Estimated by a model fitted to DFT

surrogate r²SCAN+rVV10 gives RbLaSe2 (0001) on rhombohedral InSe (0001) a work of separation of 0.15 J m⁻².
surrogate r²SCAN+rVV10 gives SnTe (100) on CuAlS2 (110) a work of separation of 0.48 J m⁻².
surrogate r²SCAN+rVV10 gives Cu (110) on Y2BiO2 (103) a work of separation of 1.59 J m⁻².
surrogate r²SCAN+rVV10 predicts that Hf5Ge3 (10-10) on Si (100) (remark: this method failed a lab check: work of separation) has a work of separation of 3.12 J m⁻².
surrogate r²SCAN+rVV10 gives hexagonal La (0001) on BaTiSi3O9 (0001) (remark: this method failed a lab check: work of separation) a work of separation of 1.82 J m⁻².
surrogate r²SCAN+rVV10 predicts that PrHg (110) on CuGaS2 (110) (remark: this method failed a lab check: work of separation) has a work of separation of 1.81 J m⁻².
surrogate r²SCAN+rVV10 predicts that CoSi (110) on WSi2 (101) has a work of separation of 3.43 J m⁻².
surrogate r²SCAN+rVV10 gives LiPb (10-11) on Nb3Al2C (100) a work of separation of 2.13 J m⁻².
surrogate r²SCAN+rVV10 predicts that GdSb (100) on Cs2GeF6 (111) (remark: this method failed a lab check: work of separation) has a work of separation of 0.56 J m⁻².
surrogate r²SCAN+rVV10 predicts that NdTe (100) on LaZn5 (0001) has a work of separation of 1.46 J m⁻².
surrogate r²SCAN+rVV10 gives ZnSe (100) on cubic PbTiO3 (110) a work of separation of 1.09 J m⁻².
surrogate r²SCAN+rVV10 gives Ni3N (0001) on Pt2Te3 (0001) a work of separation of 1.97 J m⁻².